ML-r2SCAN meta-GGA gives RuY₆O₁₂ (R-3, no. 148) (remark: without LO-TO splitting) a highest-frequency Γ mode without LO–TO splitting of 686 cm⁻¹.
ML-r2SCAN+rVV10 gives the (010) surface of SnPbO4 (Cmmm) a VBM depth below vacuum of 7.72 eV.
ML-HSE06 hybrid DFT predicts that Rh₂Cr₃Zn₂Ba₂O₁₆ (Pnma, no. 62) has an estimated E_gap of 2.35 eV.
ML-r2SCAN+rVV10 gives NiTe₂(0001) deposited on BaGeF₆(01-12) (remark: this method failed a lab check) an ideal work of separation (W_sep) of 0.24 J/m^2.
an ML model of a learned potential predicts that amorphous S21Se79 has a mass density (ρ) of 3.65 g cm⁻³.
ML-r2SCAN+rVV10 gives Sr₄Te₂I₃ (P-3m1, no. 164) a shear modulus μ of 9.6 GPa.
ML-r2SCAN meta-GGA gives MgNi₂Y₂ (Cmmm, no. 65) an E_form of -0.33 eV atom⁻¹.
ML-r2SCAN+rVV10 gives CaBe12InTe4P7 (R3c) a bulk modulus K of 77 GPa.
ML-r2SCAN meta-GGA predicts that Pt₃Pb/a-SiO₂ (remark: a learned potential made the glass; this method failed a lab check) has an effective work function of the metal on the dielectric of 4.30 eV.
ML-HSE06 hybrid DFT gives glassy S-Ge-Si (29 at.% Ge and 22 at.% Si, balance S) (remark: a learned potential made the glass) an estimated band gap Eg excluding band-tail states of 2.30 eV.
ML-r2SCAN meta-GGA gives NaH₂As₃S₉ (P-1, no. 2) a me* of 1.56 m0.
ML-r2SCAN meta-GGA predicts that NiYAl3O7 (P21) has a bulk modulus K of 143 GPa.
ML-HSE06+SOC predicts that the InAlP (In content 93.75%)/GaPSb (Sb content 62.5%) heterojunction on a (001) InP substrate (remark: this method failed a lab check) has a hole barrier from In₀.₉₃₇₅Al₀.₀₆₂₅P into GaP₀.₃₇₅Sb₀.₆₂₅ of -0.84 eV.
ML-RPBE gives YSb₄Os₄Pt₅Rh(011) (Pm, no. 6) an Ead of O using RPBE of 0.02 eV.
ML-DFT (PBEsol) predicts that ZrNiAl-type AlPdGd has a room-temperature resistivity of 46.1 micro-ohm cm.
ML-r2SCAN+rVV10 predicts that WC(11-20) deposited on MgTiO₃(10-14) (remark: this method failed a lab check) has an ideal work of separation (W_sep) of 1.94 J/m^2.